Surrogate-model predictions

We ran ML-HSE06 on the As_O-Ti_Zr complex in Hf0.5Zr0.5O2 in hafnia's polar orthorhombic form, with Hf and Zr in alternate (001) planes (remark: shallow levels aren't counted) and found that its transition level for -1/-2 relative to the VBM is 4.21 eV.
When an extra Cl atom between lattice sites and F at a site normally held by O on neighbouring sites in cubic Y2O3 (Ia-3) is calculated with ML-predicted HSE06, the binding energy (positive if they attract) (F_O(+1) + Cl_i(+2) → F_O–Cl_i(+3)) is -0.31 eV.
We ran surrogate r2SCAN on the Y interstitial [+3] in AlN (wurtzite) and found that its migration enthalpy is 1.62 eV.
When H at an interstitial site next to Co at an interstitial site in monoclinic HfO2 (P21/c) is calculated with ML-HSE06 (remark: shallow levels aren't counted), the thermodynamic 0/-1 level above the valence band is 4.49 eV.
We ran ML-predicted r2SCAN on Te on the P site paired with a P vacancy in the -2 charge state in GaP (F-43m) (zinc-blende) and found that its energy barrier for diffusion (excluding formation) is 3.4 eV.
When As_N–V_N pair in the +3 charge state in GaN (P63mc) (wurtzite) is calculated with ML-predicted r2SCAN, the rate-limiting migration barrier is 3.19 eV.
We ran ML-estimated HSE06 on C on Zr's site next to interstitial F in monoclinic ZrO2 (remark: shallow levels aren't counted) and found that its E(+2/+1) − E_VBM is 0.44 eV.
We ran estimated HSE06 on an extra Li atom between lattice sites and one O atom in an interstitial position on neighbouring sites in zinc-blende ZnS (remark: shallow levels aren't counted) and found that its transition level above valence band (+1/-1) is 1.47 eV.
When a substitutional sodium impurity at the silicon site adjacent to an interstitial vanadium atom in alpha-quartz SiO₂ is calculated with surrogate hybrid DFT (HSE06), the binding energy (positive if they attract) (Na_Si(-3) + vanadium_i(0) → Na_Si–vanadium_i(-3)) is 1.5 eV.
When W atom at an interstitial site in the +3 charge state in In2O3 (bixbyite) is calculated with ML-predicted r2SCAN, the migration enthalpy is 1.67 eV.
We ran surrogate r2SCAN on interstitially diffusing S in charge state -2 in SnO2 (rutile) and found that its kinetic barrier to long-range diffusion is 0.41 eV.
We ran surrogate HSE06 on the Nb_Zn-P_O complex in InGaZnO4 (P2/m) (an ordered alloy) (remark: shallow levels aren't counted) and found that its location of ε(+6/+4) above the valence band edge is 0.72 eV.
When the F_O-K_i complex in bromellite (BeO) is calculated with surrogate HSE06, the binding energy for all-neutral constituents is 3.39 eV.
When the N_i defect adjacent to Zn occupying one Ti site in tetragonal SrTiO3 is calculated with surrogate HSE06 (remark: shallow levels aren't counted), the transition level below conduction band (-1/-2) is 1.35 eV.
When the complex formed by an interstitial cobalt atom and an interstitial vanadium atom in elemental silicon is calculated with ML-estimated DFT-HSE06, the pairing energy (isolated defects minus complex) for EF at midgap is 0.18 eV.
We ran ML-estimated HSE06 on the nearest-neighbour pair of substitutional Cl on the Si site and the Cl_C substitutional defect in 3C-SiC (F-43m) and found that its binding energy with pair and constituents neutral is 3.13 eV.
We ran ML-predicted HSE06 on P on Ga's site next to interstitial Na in zinc-blende GaAs (remark: shallow levels aren't counted) and found that its ε(+3/+1) − E_V is 0.32 eV.
We ran ML-HSE06 on Cl hopping via vacancies in Sc2O3 (Ia-3) (bixbyite, on O's site, paired with a vacancy of O, charge +1) and found that its migration barrier is 3.1 eV.
We ran ML-estimated HSE06 on a complex of Si on the In sublattice and an interstitial Cr atom at nearest-neighbour separation in zinc-blende InP and found that its binding energy of the pair in charge state +2 is -0.2 eV.
When a complex of one Si atom in place of a host O atom and Na substituting for Zn at nearest-neighbour separation in wurtzite ZnO is calculated with surrogate HSE06, the binding energy of the +1 complex is 1.61 eV.
We ran ML-estimated HSE06 on As(N) diffusing via V(N) with charge +3 in Si2N2O (Cmc21) (orthorhombic) and found that its diffusion barrier is 3.75 eV.
We ran surrogate HSE06 on beryllium at a tungsten site paired with rhenium replacing a tungsten atom in 2H-WSe2 (P63/mmc) (remark: shallow levels aren't counted) and found that its transition level below conduction band (-1/-2) is 0.47 eV.
We ran ML-estimated HSE06 on the Mg_Hf-Re_Hf complex in hafnon, HfSiO4 and found that its binding energy (positive if they attract) (Mg_Hf(-2) + Re_Hf(-3) → Mg_Hf–Re_Hf(-5)) is -1.72 eV.
When La on Si's site next to Na on Si's site in beta-Si3N4 is calculated with ML-estimated HSE06, the fixed-charge binding energy (q = +2) is 1.57 eV.